Rough figures, taken from calculations and perturbed at random

approximate r2SCAN meta-GGA predicts that v(N)-mediated C(N) diffusion in zinc-blende boron nitride [F-43m, #216] (neutral charge state) has an energy barrier for three-dimensional migration of 7.24 eV.